These calculated values have been blurred a little, so none is exact.

The binding energy (positive if they attract) (between neutral defects) that approximate HSE06 assigns to the complex formed by a Ga dopant on a Si site and a Mg dopant on a Si site in quartz (SiO2) (P3221, No. 154) (remark: the host may rearrange around Mg_Si(0)) is 2.22 eV.
Evaluating the binding energy (positive if they attract) (between neutral defects) for the complex formed by substitutional P and substitutional S in Ge-I with approximate HSE06 gives 1.1 eV.
In the case of the complex formed by a Hf dopant on an Al site and a N dopant on an O site in rhombohedral perovskite AlLaO3, the binding energy (positive if they attract) (between neutral defects) from approximate HSE06 is about 3.9 eV.
For the binding energy (positive if they attract) (between neutral defects) for the complex formed by a Si dopant on an In site and a P vacancy in zinc-blende InP (F-43m, No. 216), the approximate HSE06 value is about 0.6 eV.
